# Neural-network predictions for possibly hypothetical materials

Task: estimate the ML-HSE06 on a learned potential's paths result for I vacancy hopping in Cs2 I4 Zn1 [Pnma] (ion charge: -1, path: the easiest).
Answer: migration barrier 0.3 eV

Q: What does ML-r2SCAN on a learned potential's paths give for interstitial Cu (Cu_{i}) diffusion in Cu8 Mn7 Ru6 [P6/m] (path: the easiest)?
A: The migration barrier is 0.4 eV.